Neither calculated nor measured, every value below is a machine-learned model's estimate of what the named method would find. Some random noise has been added.

Modelling the Cu_i defect immediately neighbouring Au at a site normally held by Ge in germanium with estimated HSE06, one finds that the binding energy (cost of moving the two defects far apart, all species neutral) is 1.2 eV.
Estimated HSE06 | the Pt_i defect held at the vacancy-dopant cluster Sn2V in Ge (Fd-3m) | sequential binding energy (energy with which the preformed neutral cluster holds one further neutral interstitial) | about 3.2 eV
The table lists the estimated HSE06 sequential binding energy (energy with which the preformed neutral cluster holds one further neutral interstitial) for the Ti_i defect bound to a dopant-vacancy complex of composition BV in germanium as 4.03 eV.
The estimated HSE06 functional places the defect-pair binding energy for the nearest-neighbour configuration of a single Ca atom replacing Ge and a single Ge vacancy in SiGe (F-43m) (remark: all defects neutral) at 3.3 eV.
Here the neutral-pair binding energy (positive when the pair is more stable than its separate neutral parts) for a single H atom replacing Si directly beside one Cd atom in place of a host Ge atom in SiGe, ordered as zinc blende (the real alloy is random) is given by estimated HSE06 as 1.5 eV.
For the Mo interstitial trapped by a dopant-vacancy complex of composition S4V in Ge, the capture energy (drop in energy on adding one neutral interstitial to the neutral cluster) at the estimated HSE06 level of theory is 1.6 eV.
For the defect-pair binding energy for a single N interstitial with S occupying one Si site as its nearest neighbour in SiGe (remark: all defects neutral), the estimated HSE06 value is 1.34 eV.
Question: For a complex of Bi on the Ge sublattice and Zn at a site normally held by Ge at nearest-neighbour separation in SiGe, ordered as zinc blende (the real alloy is random), what is the association energy (energy released on pairing, with all species neutral) in estimated HSE06? Answer: 1.4 eV.
In the estimated HSE06 description of the defect in germanium made by adding interstitial Cu to a single Ga3V defect, the interstitial binding energy (relative to the existing neutral cluster and a distant neutral interstitial, positive if bound) is about 2.89 eV.
What does estimated HSE06 give for the sequential binding energy (energy with which the preformed neutral cluster holds one further neutral interstitial) of the Hf interstitial added to a vacancy decorated with two As on adjacent substitutional sites in Ge? 3.1 eV.
Question: For substitutional Ni on the Si site directly beside Fe at a site normally held by Si in SiGe (F-43m), what is the pairing energy (isolated neutral defects minus neutral pair, positive if bound) in estimated HSE06? Answer: about 0.24 eV.
Based on estimated HSE06, the neutral-state binding energy for Zr on the Si sublattice with one O atom in an interstitial position as its nearest neighbour in SiGe (F-43m) is estimated at about 1.3 eV.
Estimated HSE06 binding energy of the added interstitial for Si (Fd-3m) containing the Ta interstitial attached to a vacancy whose nearest neighbours include one Al (remark: all defects neutral): 2.49 eV.
The predicted interstitial trapping energy for a dopant-vacancy complex of composition As4V in Si after capturing the W interstitial (remark: all defects neutral), using estimated HSE06, is 1.1 eV.
In the estimated HSE06 description of the defect in Si made by adding an extra C atom between lattice sites to a vacant site bordered by two Al in substitutional positions, the attachment energy (one extra neutral interstitial joining a neutral cluster, positive if bound) is about 5.90 eV.
Method: estimated HSE06; property: defect binding energy (pair and separate parts all uncharged, positive means bound); structure: a defect pair in germanium with the Pt_i defect next to Cd on a host lattice site; value: 1.6 eV.
